Estimates for ideal, clean interfaces

NiSi (001) (Pnma) grown on CaIn2P2 (0001) (P6_3/mmc) was studied in ML-predicted r2SCAN+rVV10 (remark: this method failed a lab check: work of separation), where its interfacial work of separation equals 1.96 J/m2.

Within ML-predicted r2SCAN+rVV10, KBr (110) (Fm-3m) grown on Cu2SnS3 (010) (Cc) is found to have an interfacial work of separation of 0.37 J/m2.

SrMg (110) (Pm-3m) grown on Cu (100) (Fm-3m) was studied in ML-predicted r2SCAN+rVV10, where its interfacial work of separation equals 2.04 J/m2.

Ni (111) on a polar orthorhombic hafnia-structured ZrO2 (110) substrate was studied in ML-predicted r2SCAN+rVV10 (remark: this method failed a lab check: a work of adhesion's change between two substrates), where its interfacial work of separation equals 1.78 J/m2.

Zr5Al3C (0001) (P6_3/mcm) grown on YGe (001) (Cmcm) was studied in ML-predicted r2SCAN+rVV10, where its interfacial work of separation equals 2.76 J/m2.

Within ML-predicted r2SCAN+rVV10, W2C (010) (Pbcn) grown on Mo5Si3 (101) (I4/mcm) is found to have an interfacial work of separation of 5.33 J/m2.

Within ML-predicted r2SCAN+rVV10, Pnnm NiSb2(101) on Pnnm CaCl2(010) (remark: this method failed a lab check: work of separation) is found to have an interfacial work of separation of 0.33 J/m2.

TiIr3 (100) (Pm-3m) grown on RbI (100) (Fm-3m) was studied in ML-predicted r2SCAN+rVV10 (remark: this method failed a lab check: work of separation), where its interfacial work of separation equals 0.72 J/m2.

Within ML-predicted r2SCAN+rVV10, BaMoO3 (110) (Pm-3m) grown on BaTiO3 (100) (P4mm) (remark: this method failed a lab check: work of separation) is found to have an interfacial work of separation of 1.61 J/m2.

Within ML-predicted r2SCAN+rVV10, CoSi (100) (P2_13) grown on W5Si3 (100) (I4/mcm) is found to have an interfacial work of separation of 2.93 J/m2.

V(110) on Sc2Si2O7(110) (thortveitite structure) was studied in ML-predicted r2SCAN+rVV10 (remark: this method failed a lab check: a work of adhesion's change between two substrates), where its interfacial work of separation equals 1.71 J/m2.

Within ML-predicted r2SCAN+rVV10, K2PtS2 (011) (Immm) grown on Cu2ZnSiS4 (010) (Pmn2_1) is found to have an interfacial work of separation of 0.46 J/m2.